Estimated by a model fitted to DFT

- monoclinic HfO2, single F interstitial and N at an interstitial site side by side: ML-predicted HSE06 (remark: shallow levels aren't counted) ε(+1/0) above the valence band maximum 2.24 eV
- α-Al2O3 (R-3c), W_Al substitutional defect with interstitial O as its nearest neighbour: ML-predicted HSE06 (remark: shallow levels aren't counted) +3/+1 ionization level above the VBM 2.1 eV
- β-Ga2O3, Li substituting for Ga next to the Sr_Ga substitutional defect: ML-HSE06 (remark: shallow levels aren't counted) transition level above valence band (-2/-3) 2.48 eV
- β-Si3N4, oxygen atom at an interstitial site beside a beryllium interstitial: ML-predicted HSE06 (remark: shallow levels aren't counted) position of the 0/-2 level above the VBM 4.86 eV
- MgO (Fm-3m), complex of substitutional Cu on the Mg site and an extra N atom between lattice sites at nearest-neighbour separation: ML-HSE06 (remark: shallow levels aren't counted) thermodynamic charge transition level (+3/+2) from the valence band 0.53 eV
- germanium, Nb replacing a Ge atom next to substitutional P on the Ge sublattice: estimated HSE06 (remark: shallow levels aren't counted) transition level above valence band (+2/0) 0.26 eV
- α-quartz SiO2, Ga in place of one Si atom beside Ca at a Si site: surrogate HSE06 (remark: shallow levels aren't counted) ε(-1/-2) − E_V 3.57 eV
- wurtzite ZnO (P63mc), Li at an interstitial site and the Zn interstitial side by side: estimated HSE06 (remark: shallow levels aren't counted) transition level above valence band (+3/+1) 2.28 eV
- wurtzite GaN (P63mc), pair made of N-site S and a vanadium interstitial: ML-estimated HSE06 (remark: shallow levels aren't counted) transition level above valence band (+4/+3) 0.81 eV
- cubic Sc2O3 (Ia-3), nearest-neighbour pair of the V_Sc defect and Zn at a site normally held by Sc: estimated HSE06 (remark: shallow levels aren't counted) location of ε(-2/-4) above the valence band edge 2.15 eV
- zinc-blende GaSb (F-43m), 1NN complex of the C-on-Ga substitution with a single Sn atom replacing Ga: estimated HSE06 (remark: shallow levels aren't counted) transition level above valence band (+2/0) 0.39 eV
- diamond cubic Si (Fd-3m), complex of a Cl_Si substitution and a Cr atom at an interstitial site: ML-HSE06 (remark: shallow levels aren't counted) thermodynamic charge transition level (+2/+1) from the valence band 0.16 eV
- HfZrO4 (Pc), As on O's site next to In on Zr's site, an ordered alloy: ML-estimated HSE06 (remark: shallow levels aren't counted) thermodynamic +6/+4 level above the valence band 1.16 eV
- C (Fd-3m), nearest-neighbor pair of Li at a C site and As in place of one C atom: estimated HSE06 (remark: shallow levels aren't counted) transition level above valence band (+1/0) 0.55 eV
- 4H-SiC (P63mc), first-neighbour pair formed by one Cr atom in an interstitial position and a vacancy on the C sublattice: ML-estimated HSE06 (remark: shallow levels aren't counted) transition level above valence band (+1/0) 1.56 eV
- HfSiO4 (I41/amd), complex of one Hf atom in an interstitial position and Ga substituting for Hf at nearest-neighbour separation: estimated HSE06 (remark: shallow levels aren't counted) ε(-2/-3) referenced to the valence band edge 7.02 eV
- rutile GeO2, La_Ge-N_i pair: ML-HSE06 (remark: shallow levels aren't counted) location of ε(-1/-2) above the valence band edge 3.12 eV
- CaF2 (Fm-3m), nearest-neighbor pair of an In_Ca substitution and substitutional Br on the F sublattice: ML-predicted HSE06 (remark: shallow levels aren't counted) (+3/+2) level measured from the valence band maximum 0.8 eV
- 2H-AlN, Zn on the Al site beside C in place of one N atom: ML-HSE06 (remark: shallow levels aren't counted) transition level above valence band (+4/+3) 0.85 eV
- orthorhombic Si2N2O, Mg_Si-Mg_Si complex: ML-HSE06 (remark: shallow levels aren't counted) ε(-3/-4) − E_V 3.65 eV
- hexagonal La2O3, C on O's site next to interstitial Mn: ML-estimated HSE06 (remark: shallow levels aren't counted) +3/+1 thermodynamic level (from VBM) 2.74 eV
- rhombohedral perovskite LaAlO3, W at a site normally held by Al immediately neighbouring one N atom in place of a host O atom: estimated HSE06 (remark: shallow levels aren't counted) ε(+1/0) referenced to the valence band edge 3.91 eV
- wurtzite BeO (P63mc), nearest-neighbour pair of the As_Be substitutional defect and substitutional Y on the Be site: surrogate HSE06 (remark: shallow levels aren't counted) -2/-4 level relative to the VBM 9.25 eV
- tungstenite (WS2) (P63/mmc), Zn substituting for W with Si at a site normally held by W as its nearest neighbour: ML-HSE06 (remark: shallow levels aren't counted) ε(-1/-2) above the valence band maximum 0.6 eV